{"formula": "Pb impurity in Ag at T = 500 K", "xc": "ML-DFT (r2SCAN)", "grain boundary segregation free energy [eV]": -0.32}
{"formula": "Pb2BiMnS5", "sg": "Cmc2_1", "xc": "ML-r2SCAN+rVV10", "conduction-band effective mass [m_e]": 1.71}
{"formula": "ordered Hg0.25Zn0.75Se", "sg": "P-43m", "case": "Hg-on-Zn antisite defect (HgZn), in the growth that favours it most", "xc": "ML-r2SCAN with HSE06 band edges", "remark": "further charges may be stable", "defect formation enthalpy with the Fermi energy at midgap [eV]": 0.10}
{"formula": "Zn–CdTe(001) interface", "xc": "ML-DFT (r2SCAN)", "interfacial energy σ [J/m^2]": 0.46}
{"formula": "MgLa–InGaAs2(001) interface", "xc": "ML-r2SCAN with HSE06 band edges", "remark": "this method failed a lab check", "n-type SBH [eV]": -0.39}
{"formula": "Ba2In7Ga21Co3N30", "sg": "P-1", "case": "N-on-Ga antisite defect (NGa)", "xc": "ML-hybrid DFT (HSE06)", "remark": "further charges may be stable", "(-/0) charge transition level above the VBM [eV]": 1.22}
{"formula": "Ca3GdNi2Co2N4", "sg": "P-4", "case": "(001) surface", "xc": "ML-DFT (r2SCAN)", "surface energy per unit area [J/m^2]": 1.39}
{"formula": "Zn2SiS4", "sg": "I-42m", "case": "(001) surface", "xc": "ML-r2SCAN+rVV10", "IP [eV]": 6.31}
{"formula": "Ba2Na6SnBi2As2", "sg": "P1", "xc": "ML-hybrid DFT (HSE06)", "clamped-ion dielectric permittivity ε(∞)": 9.8}
{"formula": "Rh", "case": "Sb at infinite dilution", "xc": "ML-DFT (r2SCAN)", "ΔH_sol (elemental solute reference) [eV]": -0.50}
{"formula": "InAlP2", "sg": "I-42d", "case": "Al migration by the vacancy mechanism, charge: 3, path: the easiest", "xc": "ML-HSE06 on a learned potential's paths", "migration barrier [eV]": 2.05}
{"formula": "ThSi2O2", "sg": "P-3m1", "case": "neutral O-site vacancy (VO), O-rich", "xc": "ML-r2SCAN+D4", "energy of formation [eV]": 5.92}
{"formula": "a-Si0.7Nd0.3O1.13N0.48 gate dielectric on GaN", "xc": "ML-r2SCAN with hybrid band edges", "remark": "a learned potential made the glass; this method failed a lab check; 4f levels left out", "conduction-edge offset (Si0.7Nd0.3O1.13N0.48 minus GaN) [eV]": 2.55}
{"formula": "PdGe–diamond(001) interface", "xc": "ML-DFT (r2SCAN)", "interfacial energy σ [J/m^2]": 4.37}
{"formula": "P4/mbm YB4(100) on a P6_3/mmc Al5C3N(0001) substrate", "xc": "ML-r2SCAN+rVV10 with HSE06 band edges", "remark": "this method failed a lab check", "n-type SBH [eV]": 0.67}
{"formula": "RbYGa2Cl8", "sg": "P321", "xc": "ML-r2SCAN+rVV10", "conduction-band effective mass [m_e]": 2.03}
{"formula": "Na2CaAu2(2 1 2) slab", "sg": "P4_2/mnm", "xc": "ML-RPBE", "RPBE ΔE_ads(*S) [eV]": -1.85}
{"formula": "K8Al2O7(0 1 0) slab", "sg": "P2_1/c", "case": "from the bulk band edges", "xc": "ML-DFT (r2SCAN)", "IP [eV]": 2.54}
{"formula": "ZrTi2Nb", "sg": "P-3m1", "xc": "ML-DFT (r2SCAN)", "Drude plasma frequency [eV]": 3.48}
{"formula": "Al", "sg": "Fm-3m", "case": "dilute La solute", "xc": "ML-DFT (r2SCAN)", "ΔH_sol (elemental solute reference) [eV]": 0.45}
{"formula": "CuGaTe2", "sg": "I-42d", "case": "Ga-on-Te antisite defect (GaTe)", "xc": "ML-hybrid DFT (HSE06)", "remark": "further charges may be stable", "(-/0) charge transition level above the VBM [eV]": 0.55}
{"formula": "RaIrO3(0 1 0) slab", "sg": "Pnma", "xc": "ML-DFT (r2SCAN)", "WF [eV]": 3.48}
{"formula": "GaAs/In0.5625Al0.4375As on InP(001)", "xc": "ML-HSE06 + spin-orbit coupling", "remark": "this method failed a lab check", "conduction band offset E_c(In0.5625Al0.4375As) − E_c(GaAs) [eV]": 0.21}
{"formula": "ReSi2", "sg": "P6/mmm", "case": "vacancy-mediated Si self-diffusion, path: the easiest", "xc": "ML-r2SCAN on a learned potential's paths", "migration barrier [eV]": 0.71}
{"formula": "CrPd2F6", "sg": "C2/c", "xc": "ML-hybrid DFT (HSE06)", "clamped-ion dielectric permittivity ε(∞)": 3.55}
{"formula": "1L MoSSe (S side down) in contact with ZrSiSe", "xc": "ML-r2SCAN+rVV10", "rigid work of separation [J/m^2]": 0.30}
{"formula": "RbInPbBr6", "sg": "P312", "xc": "ML-hybrid DFT (HSE06)", "estimated energy gap [eV]": 3.71}
{"formula": "IrSr/a-HfO2 interface, with 2 O/nm² at the interface", "xc": "ML-DFT (r2SCAN)", "remark": "a learned potential made the glass", "unrelaxed work of adhesion [J/m^2]": 2.69}
{"formula": "Zn5Ni2Au2", "sg": "Cm", "case": "zinc–nickel anti-site defect pair, charge: 0", "xc": "ML-DFT (r2SCAN)", "energy cost of swapping two nearby atoms [eV]": 0.03}
{"formula": "BeIn2Si5S12", "sg": "P1", "xc": "ML-r2SCAN+rVV10", "bulk modulus K [GPa]": 29.2}
{"formula": "interface of In0.875Ga0.125As0.8125Sb0.1875 with InGaAs (37.5% In) (substrate: InP(001))", "xc": "ML-HSE06 + spin-orbit coupling", "remark": "this method failed a lab check", "conduction band offset E_c(In0.375Ga0.625As) − E_c(In0.875Ga0.125As0.8125Sb0.1875) [eV]": 0.12}